ML-HSE06 predicts that cubic BaSi2O5 (Fd-3m) has an estimated energy band gap of 5.85 eV. ML-r²SCAN predicts that amorphous Hf55Al45 oxynitride with 18% N (remark: a learned potential made the glass) has a static dielectric constant ε0 of 15.9. an ML model of a dielectric-dependent hybrid + spin-orbit coupling gives BaTiO3/K0.5Ag0.5NbO3 on AgNbO3(001) (remark: this method failed a lab check) a hole barrier from BaTiO3 into K0.5Ag0.5NbO3 of -0.10 eV. ML-r2SCAN+rVV10 gives Fm-3m Na2O(111) on Fm-3m Co2MnSn(110) (remark: this method failed a lab check) a work of separation per unit area of 0.49 J m-2. ML-r2SCAN+rVV10 gives the Nb2LiSe4 bilayer (remark: this method failed a lab check) a separation energy per unit area of 0.382 J m-2. ML-r2SCAN+rVV10 gives a-Al-B-Nb-Si-O-N (cation ratio Al:B:Nb:Si = 45:32:15:8, N/(N+O) = 0.07) (remark: a learned potential made the glass) a volumetric mass density of 3.06 g cm⁻³. ML-r2SCAN+U+rVV10 gives the (001) surface of tetragonal spinel FeMn2O4 an E_surf of 1.09 J m-2. ML-r2SCAN+rVV10 gives the (411) surface of cubic HgS3 (Im-3m) an ionization energy of 5.20 eV. ML-r2SCAN+rVV10 with HSE06 band edges predicts that Ni(001) on CeO2(110) (fluorite structure) has an electron Schottky barrier of 0.87 eV. ML-r²SCAN predicts that La2RhPd3P4 (Pnnm) has a modulus of elasticity in shear of 54 GPa. ML-r2SCAN and PBEsol+U gives tetragonal BaAc2BeS5 (I4/mcm) an ε(0) of 19.6. ML-r2SCAN with HSE06 band edges predicts that diamond(111) with a Zr2Cu overlayer (remark: this method failed a lab check) has an electron Schottky barrier of 4.05 eV. ML-HSE06 gives orthorhombic SmTiO3Br (P2_12_12) an ε∞ of 4.29. ML-r²SCAN gives the (001) surface of tetragonal CeNi2Si2 (I4/mmm) a r²SCAN ΔE_ads(O) of -2.51 eV. ML-r2SCAN+rVV10 predicts that orthorhombic Ba2SrSiTe4Se (Immm) has a CBM effective mass of 0.44 m_0. ML-r2SCAN+rVV10 gives AgMg(110) on MoO2(100) (tugarinovite structure) (remark: this method failed a lab check) an interface separation energy of 1.64 J m-2. ML-r²SCAN gives hexagonal Mg2ZnGa8 (P-6m2) a modulus of elasticity in shear of 11.1 GPa. ML-r²SCAN gives monoclinic Sc3MgNi (P2_1/m) a ΔEf of -0.17 eV/atom. ML-HSE06 + spin-orbit coupling gives Cd0.625Mg0.375Se0.875Te0.125/GaSb on In0.625Al0.375As(001) (remark: this method failed a lab check) an electron barrier from Cd0.625Mg0.375Se0.875Te0.125 into GaSb of 0.52 eV. ML-HSE06 gives triclinic Rb4CdHgTe4 (P-1) an estimated energy band gap of 2.13 eV. an ML model of a dielectric-dependent hybrid + spin-orbit coupling predicts that Ba0.5Sr0.5Hf0.25Sn0.75O3/KTaO3 on La0.5Bi0.5GaO3(001) (remark: this method failed a lab check) has a hole barrier from Ba0.5Sr0.5Hf0.25Sn0.75O3 into KTaO3 of -0.22 eV. ML-r2SCAN with HSE06 band edges gives the point defect O_i in monoclinic LuTaO4 (C2/c) (in the growth that favours it most) (remark: further charges may be stable) a midgap formation energy of 2.48 eV. ML-r²SCAN predicts that tetragonal LiCeCuTe3 (P4_2/mcm) has a ΔEf of -1.03 eV/atom. ML-r2SCAN with HSE06's shift predicts that a-Na–As–S (46 at.% Na, 21 at.% As and 33 at.% S) (remark: a learned potential made the glass; this method failed a lab check) has an estimated Tauc gap energy ET of 2.22 eV.